H2O (Fm-3m), H migration by the vacancy mechanism, charge: 1, path: the easiest / ML-r²SCAN on a learned potential's paths / migration barrier: 0.27 eV
hafnium vanadium telluride Hf₃VTe₈ (R-3m, No. 166), interstitial vanadium diffusion, path: the easiest / ML-r²SCAN+rVV10 on a learned potential's paths / migration barrier: 1.00 eV